europium rhenium sulfide (Eu₂Re₆S₁₁) (space group R3̄c, no. 167), 300 K by ML-r²SCAN+rVV10 -> Γ_4ph as a percentage of Γ_total for heat-carrying phonons 6.6
Y₃La₃As₄O₂₀ (space group I4̄, no. 82), 300 K by ML-r²SCAN -> Γ_4ph as a percentage of Γ_total for heat-carrying phonons 7.1
BiCr₃B₄O₁₂ (space group C2, no. 5), 300 K by ML-r²SCAN+U -> Γ_4ph as a percentage of Γ_total for heat-carrying phonons 6.3
Zn₂AlTiLuSeO₁₀ (space group P1̄, no. 2), 300 K by ML-r²SCAN -> Γ_4ph as a percentage of Γ_total for heat-carrying phonons 8.8